Machine-learning estimates for real and hypothetical materials:

Formula  Space group  System  Functional  Remark  Result
Sc2RuBi  P4/mmm  -  ML-DFT-r2SCAN  -  estimated band-gap energy 0.00 eV
Zn4P6ON12  I-43m  Br on O's site  ML-DFT-HSE06  further charges may be stable  (+/0) level relative to the valence band maximum 3.76 eV
MgCu2Al  Fm-3m  -  ML-DFT-r2SCAN  -  modulus of rigidity (G) 56 GPa
Ti10Al10Co5Ni3Pt2Rh10  C2/m  -  ML-DFT-r2SCAN  -  estimated band-gap energy 0.00 eV
non-crystalline (TiO2)0.745(HfO2)0.191(Al2O3)0.064  -  -  ML-DFT-r2SCAN  a learned potential made the glass  static dielectric constant ε0 24.8
rhombohedral RbLaSe2(10-11) deposited on orthorhombic CaTiO3(100), lattice match 2  -  -  ML-r2SCAN+rVV10 with HSE06 band edges  -  valence band offset of the film with respect to the substrate 2.09 eV
C8H5ClK2O  P21/c  -  ML-r2SCAN+rVV10  -  formation energy from the elements -0.37 eV/atom
cubic PbHgRh2  Fm-3m  (211) facet  ML-DFT-r2SCAN  -  E_vac − EF 4.38 eV
ScZrRuZn  P4mm  -  ML-DFT-r2SCAN  -  electrical resistivity at 300 K 23.0 μΩ·cm
amorphous As81Y19 oxide  -  -  an ML model of a learned potential  -  mass density (ρ) 3.84 g/cc
tetragonal SnMg2S4  I-42m  -  ML-r2SCAN+rVV10  -  estimated band-gap energy 2.94 eV
monoclinic LaNaP4O12  C2/c  absolute temperature 300 K  ML-DFT-r2SCAN  -  kL (no isotope scattering) 1.71 W/mK
tetragonal In2LiPS2  I-4m2  -  ML-DFT-HSE06  -  formation energy from the elements -0.81 eV/atom
CdZnO2  C2/c  -  ML-r2SCAN+U  -  modulus of rigidity (G) 42.9 GPa
orthorhombic CdSbS2Cl  Pnma  -  ML-DFT-HSE06  -  ion-clamped dielectric constant 6.81
monoclinic Ti3Ca2O8  C2/m  (100) facet  ML-DFT-r2SCAN  -  IP 3.84 eV
film of Hf3Rh5 on α-Ga2O3(0001)  -  -  ML-r2SCAN with HSE06 band edges  this method failed a lab check  ΦBn 0.39 eV
ML phosphorene contacted by Ru(0001)  -  -  ML-r2SCAN+rVV10 with HSE06 band edges  this method failed a lab check  ΦBn 0.51 eV
HfV(PO4)3  R3c  (13-41) surface  ML-DFT-r2SCAN  -  IP 8.11 eV
junction between InAs1−xPx (x = 0.5) and GaAs1−xSbx (x = 0.25), strained to In0.486Ga0.514As (110)  -  -  ML-HSE06 + SOC  this method failed a lab check  valence band offset of the first layer with respect to the second layer -0.36 eV
tetragonal Al2Ho2SrO7  I4/mmm  -  ML-DFT-r2SCAN  -  effective mass of electrons 0.64 mₑ
monoclinic Hf2CuZnO6  C2/c  (001) facet, from the bulk band edges  ML-r2SCAN+U  -  IP 6.41 eV
largely disordered Ta3Zr electrode on a-HfO2  -  -  ML-DFT-r2SCAN  a learned potential made the glass  ideal work of separation with unrelaxed surfaces 3.68 J/m^2
orthorhombic Y3B5O12  Pnma  -  ML-r2SCAN+rVV10  -  modulus of rigidity (G) 116 GPa